Surrogate-model predictions

3C-SiC [F-43m], complex of substitutional Hf on the C site and Cl at a site normally held by C at nearest-neighbour separation
functional: ML-estimated HSE06
binding energy with the Fermi level at mid-gap: 0.21 eV

alpha-quartz SiO2 [P3221], Ca_Si-Mg_Si pair
functional: surrogate HSE06
binding energy (positive if they attract) (Ca_Si(-2) + Mg_Si(-2) → Ca_Si–Mg_Si(-4)): -2.49 eV

monoclinic HfO2, Sc on Hf's site next to Ta on Hf's site
functional: ML-HSE06
binding energy for Sc_Hf(-1) + Ta_Hf(0) → Sc_Hf–Ta_Hf(-1): 0.06 eV